Within ML-r2SCAN, Fe2AlGeSi in P4/nmm, no. 129 is found to have an elastic constant C44 of 97.9 GPa. Rh2SnSb in Pmc21 was studied in ML-r2SCAN, where its elastic constant C44 equals 76.1 GPa. Within ML-r2SCAN, Sr2CuRh3N8 in Cm, no. 8 is found to have an elastic constant C44 of 31.5 GPa. Within ML-r2SCAN, Sr4AgSnN2 in Amm2, no. 38 is found to have an elastic constant C44 of 22.0 GPa. Within ML-r2SCAN, Li2Zr3N4 in R-3m, no. 166 is found to have an elastic constant C44 of 96.5 GPa. Within ML-r2SCAN, Mo4CP2 in Pbam is found to have an elastic constant C44 of 134.5 GPa. Nb2S3 in P21/c was studied in ML-r2SCAN, where its elastic constant C44 equals 67.5 GPa. Within ML-r2SCAN, YAuIn5 in P4/mmm, no. 123 is found to have an elastic constant C44 of 15.4 GPa. BiMgB3O7 in Cmme was studied in ML-r2SCAN, where its elastic constant C44 equals 107.5 GPa. Within ML-r2SCAN, Y5Sc5Al6Ni in I-42m is found to have an elastic constant C44 of 46.3 GPa. Ca4ScMg3 in P4/mmm, no. 123 was studied in ML-r2SCAN, where its elastic constant C44 equals 28.7 GPa. Within ML-r2SCAN+rVV10, Y3InSe2 in Immm is found to have an elastic constant C44 of 36.3 GPa. NaAuTe in I4/mmm was studied in ML-r2SCAN, where its elastic constant C44 equals 8.7 GPa. In2GaSb3Pt10Rh5 in P3m1 was studied in ML-r2SCAN, where its elastic constant C44 equals 48.4 GPa. Within ML-r2SCAN, CsTcBi2O4F10 in Cm is found to have an elastic constant C44 of 10.9 GPa. Within ML-r2SCAN, PrPd2Si2 in I4mm, no. 107 is found to have an elastic constant C44 of 72.3 GPa. ZrCu2Ga4 in I4/mmm, no. 139 was studied in ML-r2SCAN, where its elastic constant C44 equals 50.1 GPa. Y8Hf9Si3N24 in Cm was studied in ML-r2SCAN, where its elastic constant C44 equals 104.1 GPa. Within ML-r2SCAN, Sr4GeTe3 in I4/mmm, no. 139 is found to have an elastic constant C44 of 9.7 GPa. Within ML-r2SCAN, Zr2Sb3 in P4/nmm is found to have an elastic constant C44 of 39.2 GPa. Sc6NiBi6Rh in C2/c was studied in ML-r2SCAN, where its elastic constant C44 equals 32.6 GPa. Ti4Co5Zn in Amm2, no. 38 was studied in ML-r2SCAN, where its elastic constant C44 equals 81.5 GPa. Within ML-r2SCAN+rVV10, InAs2Se2 in R-3m, no. 166 is found to have an elastic constant C44 of 7.1 GPa. Within ML-r2SCAN, SrCu4Al8 in I4/mmm, no. 139 is found to have an elastic constant C44 of 70.4 GPa. Within ML-r2SCAN, TaB18Pd4Pt2 in Pm-3m, no. 221 is found to have an elastic constant C44 of 109.7 GPa. Within ML-r2SCAN, AlRh5P in P4/mmm is found to have an elastic constant C44 of 111.5 GPa. Within ML-r2SCAN, TiPd9Al2 in P4/mmm, no. 123 is found to have an elastic constant C44 of 97.4 GPa. Fr2CaAgBiTe4 in P1, no. 1 was studied in ML-r2SCAN+rVV10, where its elastic constant C44 equals 10.6 GPa. Ti6Ni2Pt in C2/m, no. 12 was studied in ML-r2SCAN, where its elastic constant C44 equals 77.7 GPa. BaAuAl2Bi in I4mm, no. 107 was studied in ML-r2SCAN, where its elastic constant C44 equals 30.8 GPa. Ba2Pt4In3Sb in P-4m2, no. 115 was studied in ML-r2SCAN, where its elastic constant C44 equals 23.9 GPa. K2Cr4Fe2W4O25 in R3m was studied in ML-r2SCAN+U, where its elastic constant C44 equals 30.9 GPa.